Surrogate-model predictions for known or invented materials

## dimolybdenum nitride–InGaAs₂(110) interface
ML-r2SCAN results
interface energy: 1.2 J/m²